Values estimated by a neural network for possibly hypothetical materials (not first-principles results):

With ML-DFT (r2SCAN), we obtain for CoHgGe₂S₅ [P2₁2₁2₁, no. 19] a maximum longitudinal piezoelectric voltage coefficient g_33* of 17 mV m/N.
Calculations on SrTcTeO6 [P312] with ML-r2SCAN+U and HSE06 yield a maximum longitudinal piezoelectric voltage coefficient g_33* of 18 mV m/N.
With ML-DFT (r2SCAN), we obtain for Eu₄Ge₃O₁₂ [I4̄3d, no. 220] a maximum longitudinal piezoelectric voltage coefficient g_33* of 12 mV m/N.
Calculations on LiLu₉Mn₃Al₄S₂₃ [P6₃, no. 173] with ML-r2SCAN and HSE06 yield a maximum longitudinal piezoelectric voltage coefficient g_33* of 48 mV m/N.
With ML-DFT (r2SCAN), we obtain for YSc3Ta4Ni8N16 [Pmn21] a maximum longitudinal piezoelectric voltage coefficient g_33* of 22 mV m/N.
With ML-DFT (r2SCAN), we obtain for Hf₂Pt₂AlBi [I4̄2d, no. 122] a maximum longitudinal piezoelectric voltage coefficient g_33* of 3 mV m/N.
Calculations on NaSbN2 [Pna21] with ML-DFT (r2SCAN) yield a maximum longitudinal piezoelectric voltage coefficient g_33* of 140 mV m/N.
With ML-r2SCAN+rVV10 and r2SCAN, we obtain for Sr₂ScAlSe₅ [Cmc2₁, no. 36] a maximum longitudinal piezoelectric voltage coefficient g_33* of 33 mV m/N.
With ML-DFT (r2SCAN), we obtain for La₃AuSiSe₇ [R3m, no. 160] a maximum longitudinal piezoelectric voltage coefficient g_33* of 62 mV m/N.
With ML-DFT (r2SCAN), we obtain for HgZn₁₅Ta₈N₂₄ [P6₄22, no. 181] a maximum longitudinal piezoelectric voltage coefficient g_33* of 7 mV m/N.
Calculations on Cu₂MgGeSe₂S₂ [Pmn2₁, no. 31] with ML-DFT (r2SCAN) yield a maximum longitudinal piezoelectric voltage coefficient g_33* of 30 mV m/N.
With ML-r2SCAN+rVV10 and r2SCAN, we obtain for InPOS₃ [P1, no. 1] a maximum longitudinal piezoelectric voltage coefficient g_33* of 137 mV m/N.